Rough figures, taken from calculations and perturbed at random

At the approximate r2SCAN level, Si-vacancy-assisted migration of Si-site Te in 4H-SiC (P6$_{3}$mc) (charge state -2) shows a migration energy barrier E$_{m}$ parallel to the (0 0 1) plane of 4.34 eV.

According to approximate r2SCAN, N$_{\mathrm{i}}$ migration in ZnSe (charge state 0, unpaired electrons: 1) has an E$_{m}$ (3D) of 1 eV.

According to approximate r2SCAN, Be migration by the interstitial mechanism in Sc2O3 (Ia-3) (bixbyite, charge +2) has an E$_{m}$ (3D) of 1.74 eV.

According to approximate r2SCAN, Ag$_{\mathrm{i}}$ migration in diamond-cubic C (Fd$\bar{3}$m) (charge state 0, unpaired electrons: 3) (remark: If the spin changes on the way, to 1 unpaired electrons, the barrier in r2SCAN could be as low as 4.51 eV; If the spin changes on the way, to 1 unpaired electrons, the barrier in HSE06 could be as low as 4.36 eV) has an E$_{m}$ (3D) of 6.51 eV.

According to approximate r2SCAN, Ni migration by the interstitial mechanism in MgO (Fm-3m) (rock-salt, charge +2, unpaired electrons: 2) has an E$_{m}$ (3D) of 0.49 eV.

According to approximate r2SCAN, Fe$_{\mathrm{i}}$ migration in β-Ga$_{2}$O$_{3}$ (C2/m) (charge state +3, unpaired electrons: 5) has a migration barrier along [0 1 0] of 0.31 eV.

At the approximate r2SCAN level, Cu migration by the interstitial mechanism in MoS2 (P63/mmc) (bulk 2H, charge +1) shows a migration energy barrier E$_{m}$ parallel to the (0 0 1) plane of 0.17 eV.

At the approximate r2SCAN level, Pd migration by the interstitial mechanism in BeO (P63mc) (wurtzite, charge +2) shows an E$_{m}$ (3D) of 1.29 eV.

According to approximate r2SCAN, Ag migration by the interstitial mechanism in YOF (R-3m) (rhombohedral, charge +1) has an E$_{m}$ (3D) of 2.93 eV.

At the approximate r2SCAN level, Ag$_{\mathrm{i}}$ migration in tetragonal TiSrO$_{3}$ (I4/mcm) (charge state +2, unpaired electrons: 1) shows an E$_{m}$ (3D) of 2.04 eV.

According to approximate HSE06, Be migration by the interstitial mechanism in GaSb (F-43m) (zinc-blende, charge +2) (remark: r2SCAN's barrier changed by +0.40 eV from the smaller supercell to the larger, so it may not be converged in the cell's size) has an E$_{m}$ (3D) of 0.44 eV.

According to approximate r2SCAN, Y-vacancy-assisted migration of Y-site Be in bixbyite Y$_{2}$O$_{3}$ (Ia$\bar{3}$) (charge state -4) (remark: The guest and the vacancy have formal charges of one sign, so they may repel, and be kept together only by the definition) has an E$_{m}$ (3D) of 2.62 eV.